{"formula": "interface between Al(111) and GeO2(0001) (quartz type)", "xc": "ML-r2SCAN+rVV10 with HSE06 band edges", "electron barrier [eV]": 0.28}
{"formula": "Ca3Ni2Zn7", "sg": "Amm2", "xc": "ML-r2SCAN meta-GGA", "plasma frequency [eV]": 4.17}
{"formula": "Fr2RbVOF5", "sg": "Pbcn", "xc": "ML-r2SCAN+U", "remark": "without LO-TO splitting", "highest zone-center phonon [cm-1]": 903}
{"formula": "Na2Er4SiS5O5", "sg": "P1", "xc": "ML-r2SCAN meta-GGA", "electron effective mass [m_e]": 0.83}